Estimates for ideal, clean interfaces

{"compound": "cubic Co2MnGa(110) on top of hexagonal Ta4AlC3(0001)", "method": "estimated r2SCAN+rVV10", "work of separation (WoS) [J/m2]": 4.79}
{"compound": "L10 NbIr(110) on top of tetragonal WB(112)", "method": "estimated r2SCAN+rVV10", "work of separation (WoS) [J/m2]": 5.11}